{"compound": "BaHoCuFeO5", "space_group": "P4mm", "method": "ML-DFT-HSE06", "reflectivity below the band gap": 0.14}
{"compound": "RbCoO2", "space_group": "I-42d", "method": "ML-r2SCAN+U and HSE06", "reflectivity below the band gap": 0.12}
{"compound": "Ce2Hf2O5S2", "space_group": "I4/mmm", "method": "ML-DFT-HSE06", "reflectivity below the band gap": 0.13}
{"compound": "Sr5Ag2O8", "space_group": "I4/mmm", "method": "ML-DFT-r2SCAN", "reflectivity below the band gap": 0.13}
{"compound": "Rb(H2TeO3)(HTeO3)", "space_group": "Pc", "method": "ML-DFT-r2SCAN", "reflectivity below the band gap": 0.08}
{"compound": "AgSb2F11", "space_group": "I4/mcm", "method": "ML-DFT-HSE06", "reflectivity below the band gap": 0.034}
{"compound": "Cu2GeSiSe3S", "space_group": "Cm", "method": "ML-DFT-r2SCAN", "reflectivity below the band gap": 0.28}
{"compound": "Ba4Bi3SbO12", "space_group": "C2/m", "method": "ML-DFT-HSE06", "reflectivity below the band gap": 0.17}
{"compound": "Sr2GaBi2P3O15", "space_group": "P-1", "method": "ML-DFT-HSE06", "reflectivity below the band gap": 0.09}
{"compound": "SrMnS2", "space_group": "Pnma", "method": "ML-DFT-HSE06", "reflectivity below the band gap": 0.15}
{"compound": "SrGaTeIrO7", "space_group": "Cm", "method": "ML-DFT-r2SCAN", "reflectivity below the band gap": 0.13}
{"compound": "Bi3InTe6", "space_group": "Cm", "method": "ML-r2SCAN and r2SCAN+rVV10", "reflectivity below the band gap": 0.43}